Estimates for ideal, clean interfaces

Task: estimate the ML-r2SCAN+rVV10 result for P-3m1 SiTe2(10-10) on C2/m Nb2Se(100).
Answer: work of separation (WoS) 1.2 J/m²

Task: estimate the ML-r2SCAN+rVV10 result for Fm-3m Mg2Si(110) on Fm-3m NaF(100).
Answer: work of separation (WoS) 0.5 J/m²

Q: What does ML-r2SCAN+rVV10 give for monoclinic BiVO4(010) deposited on cubic CuCl(100)?
A: The work of separation (WoS) is 0.7 J/m².

Task: estimate the ML-r2SCAN+rVV10 result for inverse perovskite Ti3InN(100) deposited on cubic ZrC(100).
Answer: work of separation (WoS) 2.7 J/m²

Task: estimate the ML-r2SCAN+rVV10 result for orthorhombic Pb2OClF(010) deposited on cubic BaSnO3(100).
Answer: work of separation (WoS) 0.6 J/m²

Task: estimate the ML-r2SCAN+rVV10 result for A15 W(100) deposited on sillenite-type Bi12SiO20(100) (remark: this method failed a lab check: work of separation).
Answer: work of separation (WoS) 2.8 J/m²

Q: What does ML-r2SCAN+rVV10 give for Os(0001)/MoO3(100) (remark: this method failed a lab check: a work of adhesion's change between two substrates)?
A: The interfacial cleavage energy is 1.2 J/m².

Q: What does ML-r2SCAN+rVV10 give for cubic Ge(110) deposited on tetragonal Sm2O2Te(103)?
A: The work of separation (WoS) is 0.9 J/m².

Q: What does ML-r2SCAN+rVV10 give for face-centered cubic Rh(110) deposited on rhombohedral Bi3Se4(0001)?
A: The work of separation (WoS) is 2.6 J/m².

Q: What does ML-r2SCAN+rVV10 give for TaN(11-20) [P-62m] deposited on tetragonal CoGa3(001)?
A: The work of separation (WoS) is 2.4 J/m².

Q: What does ML-r2SCAN+rVV10 give for tetragonal PdHg(110) deposited on orthorhombic Cr3C2(001)?
A: The work of separation (WoS) is 2.7 J/m².

Q: What does ML-r2SCAN+rVV10 give for t-ZrO2(001) deposited on tetragonal TlAlF4(001)?
A: The work of separation (WoS) is 0.4 J/m².

Task: estimate the ML-r2SCAN+rVV10 result for Pd(001)/α-silicon nitride-type Si3N4(0001) (remark: this method failed its lab check).
Answer: interfacial cleavage energy 2.1 J/m²

Q: What does ML-r2SCAN+rVV10 give for rhombohedral perovskite LaCuO3(01-12) deposited on rhombohedral Sb(0001)?
A: The work of separation (WoS) is 1.7 J/m².

Q: What does ML-r2SCAN+rVV10 give for Pnma NiSi(001) on Cmcm NbB(001)?
A: The work of separation (WoS) is 4 J/m².

Q: What does ML-r2SCAN+rVV10 give for Fm-3m ThN(111) on P42/mnm IrO2(100)?
A: The work of separation (WoS) is 5.6 J/m².

Q: What does ML-r2SCAN+rVV10 give for hexagonal Zr(0001) deposited on rhombohedral GeSb2Te4(0001) (remark: this method failed a lab check: work of separation)?
A: The work of separation (WoS) is 1.9 J/m².

Q: What does ML-r2SCAN+rVV10 give for V(110)/PtCoO2(01−12) (remark: this method has passed no lab check, and failed one on pairs that react)?
A: The interfacial cleavage energy is 4.6 J/m².

Task: estimate the ML-r2SCAN+rVV10 result for I4/mmm In(001) on Pm-3m Sc3InN(110).
Answer: work of separation (WoS) 1.8 J/m²

Task: estimate the ML-r2SCAN+rVV10 result for Cmcm HfGe2(010) on I4/m Hf5Te4(110).
Answer: work of separation (WoS) 1.7 J/m²

Q: What does ML-r2SCAN+rVV10 give for cubic LaRh2(110) deposited on rhombohedral NaHF2(11-20) (remark: this method failed a lab check: work of separation)?
A: The work of separation (WoS) is 0.7 J/m².

Q: What does ML-r2SCAN+rVV10 give for tetragonal Mo2N(001) deposited on orthorhombic BaCl2(100) (remark: this method failed a lab check: work of separation)?
A: The work of separation (WoS) is 0.6 J/m².

Task: estimate the ML-r2SCAN+rVV10 result for MAX-phase V2GaC(10-10) deposited on hexagonal WSe2(0001) (remark: this method failed a lab check: work of separation).
Answer: work of separation (WoS) 0.4 J/m²

Q: What does ML-r2SCAN+rVV10 give for tetragonal Zr2Ni(110) deposited on tetragonal SnO(001) (remark: this method failed a lab check: work of separation)?
A: The work of separation (WoS) is 1.5 J/m².

Task: estimate the ML-r2SCAN+rVV10 result for TaN(10-10) [P-6m2] deposited on tetragonal Mo2N(101).
Answer: work of separation (WoS) 3.2 J/m²

Task: estimate the ML-r2SCAN+rVV10 result for P4/nmm ThOS(001) on C2/m PaOBr3(10-1).
Answer: work of separation (WoS) 0.3 J/m²

Q: What does ML-r2SCAN+rVV10 give for I4/mmm TiAl3(112) on I4/m Ti5Te4(100)?
A: The work of separation (WoS) is 1 J/m².

Q: What does ML-r2SCAN+rVV10 give for cubic Ge(111) deposited on orthorhombic YCuS2(001)?
A: The work of separation (WoS) is 0.8 J/m².

Q: What does ML-r2SCAN+rVV10 give for fcc Cu(110) deposited on rhombohedral MgPdF6(01-12) (remark: this method failed a lab check: work of separation)?
A: The work of separation (WoS) is 2.9 J/m².

Task: estimate the ML-r2SCAN+rVV10 result for NaCl-type PaAs(100) deposited on palmierite-type Ba3V2O8(0001) (remark: this method failed a lab check: work of separation).
Answer: work of separation (WoS) 0.7 J/m²

Task: estimate the ML-r2SCAN+rVV10 result for Ga(010)/Nb2O5(100) (remark: this method failed a lab check: a work of adhesion's change between two substrates).
Answer: interfacial cleavage energy 0.7 J/m²

Task: estimate the ML-r2SCAN+rVV10 result for Be(0001)/MoN(10−10) (remark: this method has passed no lab check, and failed one on pairs that react).
Answer: interfacial cleavage energy 2.7 J/m²